# Approximate values from a learned model for possibly hypothetical materials (not calculations)

With ML-r2SCAN and r2SCAN+rVV10, we obtain for IrSbS in No. 205 an ε(0) of 18.6.

Calculations on the Tl–Sc exchange defect in Hf$_2$ScTlS$_6$ in No. 162 (charge: 0) with ML-DFT-r2SCAN yield an energy required to interchange two atoms on nearby lattice sites of 2.10 eV.

With ML-DFT-r2SCAN, we obtain for the (001) surface of Ti5Pt6Cu in Immm a surface energy σ of 2.00 J m⁻².

With ML-r2SCAN+rVV10, we obtain for Ir(001) on Ca-ended CaTiO3(010) (orthorhombic perovskite structure) (remark: this method failed a lab check) an ideal work of separation of 1.40 J m⁻².

With ML-DFT-r2SCAN, we obtain for InCu3Pt3Au in Pmmm a Drude plasma frequency of 5.87 eV.

Calculations on La2IrPd in Amm2 with ML-DFT-r2SCAN yield a Drude plasma frequency of 4.44 eV.

Calculations on the (130) surface plane of ZnSr$_2$CaO$_4$ in No. 63 (from the bulk band edges) with ML-DFT-r2SCAN yield an ionization potential (IP) of 4.00 eV.

With ML-HSE06 + spin-orbit coupling, we obtain for the interface of ZnCdSe (Zn content 6.25%) with ZnTe, (001) orientation, at the in-plane lattice constant of ZnS$_{0.3125}$Te$_{0.6875}$ (remark: this method failed a lab check) a conduction band offset ΔE$_c$ (positive if lower in Zn$_{0.0625}$Cd$_{0.9375}$Se) of 1.49 eV.

Calculations on the interface of GaSb with InGaSb (In content 68.75%), (001) orientation, at the in-plane lattice constant of In$_{0.5625}$Ga$_{0.4375}$As with ML-HSE06 + spin-orbit coupling (remark: this method failed a lab check) yield a conduction band offset ΔE$_c$ (positive if lower in GaSb) of -0.37 eV.

Calculations on the (110) surface of K2TeS4 in C2/m with ML-DFT-r2SCAN yield an ionization potential (IP) of 3.93 eV.

With ML-RPBE, we obtain for the (10$\bar{1}$) surface plane of SnZn$_4$Ti$_6$ in No. 1 a DFT-RPBE adsorption energy E$_{ads}$ of O of -2.76 eV.

With ML-r2SCAN+rVV10, we obtain for Bi$_2$Hg$_3$Ca$_5$P$_7$ in No. 22 an E$_f$ of -0.71 eV/atom.

With ML-DFT-HSE06, we obtain for Al$_2$MgSi$_3$O$_{10}$ in No. 2 a predicted bandgap energy of 7.09 eV.

Calculations on amorphous Si$_{0.44}$Sc$_{0.3}$Y$_{0.26}$O$_{1.167}$N$_{0.369}$ with an ML model of a learned potential yield a ρ of 3.75 g/cm^3.

Calculations on ZrS$_2$ (0001) (P$\bar{3}$m1)/CuGaS$_2$ (101) (I$\bar{4}$2d), fit 2 with ML-r2SCAN+rVV10 with HSE06 band edges yield a valence band offset ΔE$_v$ (positive if lower in CuGaS$_2$) of -0.73 eV.

With ML-DFT-r2SCAN, we obtain for BiCaMoNaO₆ in Pna2₁ a rigidity modulus of 19.8 GPa.